Estimated by a model fitted to DFT

estimated r2SCAN+rVV10 gives P63/mmc NiAs(10-10) on P63/mmc Be(10-11) a work of interfacial separation of 1.91 J m⁻².
estimated r2SCAN+rVV10 gives Pm-3m TbZn(110) covered by Im-3m Li(100) a work of interfacial separation of 1.5 J m⁻².
estimated r2SCAN+rVV10 gives I4/mcm BaTe2(112) covered by Pmn21 Ag3AsS4(110) a work of interfacial separation of 0.58 J m⁻².
estimated r2SCAN+rVV10 gives P63/mmc Ti2AlN(0001) covered by Cmcm YGe(010) a work of interfacial separation of 3.37 J m⁻².